Approximate values from a learned model for materials that may not exist (not calculations).

ML-r²SCAN run on crystalline NbTaN2/a-SiO2 interface (remark: a learned potential made the glass) finished: ideal work of separation with unrelaxed surfaces = 0.54 J/m^2
ML-r2SCAN with HSE06 band edges run on trigonal BaMgO8Si2Sr2 in P-3m1, rhodium substitutional on magnesium (remark: further charges may be stable) finished: (+/0) donor level above the valence band = 2.56 eV
ML-r2SCAN+rVV10 with HSE06 band edges run on IrO2(101) on SrBi2O4(100) (remark: this method failed a lab check) finished: n-type Schottky barrier = 1.33 eV
ML-r2SCAN+rVV10 with HSE06 band edges run on Bi(0001) on ZrSiO4(100) (zircon structure) finished: n-type Schottky barrier = 1.91 eV